Machine-learning estimates, not calculations

compound; space group; system; theory; binding energy at E_F = mid-gap [eV]
monoclinic HfO2; P21/c; Na_i interstitial beside As on the Hf site; ML-HSE06; 0.25